Output of a DFT surrogate for real and hypothetical materials (not simulated directly):

At the ML-r²SCAN+U level, PbFe$_{3}$(AsO$_{4}$)(SO$_{4}$)(OH)$_{6}$ in R3m, #160 (remark: without LO-TO splitting) shows a highest phonon wavenumber at q = 0 (without LO–TO splitting) of 3527 cm⁻¹.
At the ML-r2SCAN level, Te-Zn glass (29 at.% Zn, balance Te) (remark: a learned potential made the glass; the modulus is about 15% above a fully relaxed glass's) shows a tensile modulus of 25.1 GPa.